Crystal  Symmetry  Case  Theory  Remark  Result
Ti2Fe18Ag  P4/m  (100) surface  an ML model of the study of adsorption in HSE06 (starting from r²SCAN's structures)  -  DFT-HSE06 adsorption energy of atomic fluorine -1.68 eV
diamond (100) contacted by Hf2Si  -  -  ML-r²SCAN with HSE06 band edges  this method failed a lab check  n-type SBH 3.93 eV
KZnAs  P63/mmc  -  ML-r²SCAN and r²SCAN+rVV10  -  electronic contribution to the dielectric constant 8.2
InP (100) contacted by NbCr2  -  -  ML-r2SCAN  -  interface energy 0.14 J/m^2
Cs2UF8  #44  -  ML-HSE06  -  estimated band gap 4.50 eV
Gd2OsO5  #2  -  ML-r2SCAN  -  estimated band gap 0.44 eV
Ti2Tl4C3Cl8F8  #12  -  ML-r²SCAN+rVV10  -  E_f -1.88 eV per atom
BAs (001) contacted by PtSn2  -  -  ML-r2SCAN  -  interface energy 0.73 J/m^2
BP (001) contacted by ScAu  -  -  ML-r2SCAN  -  interface energy 0.50 J/m^2
Sr3GdZr4Co8  #186  -  ML-r2SCAN  -  estimated band gap 0.00 eV
Na3S8  R-3  (10-11) surface  an ML model of the study of adsorption in HSE06+D4 (starting from r²SCAN's structures)  -  H adsorption energy (HSE06+D4) 0.09 eV
Fe6CoGe3Pd14  P21/m  -  ML-r2SCAN  -  estimated band gap 0.00 eV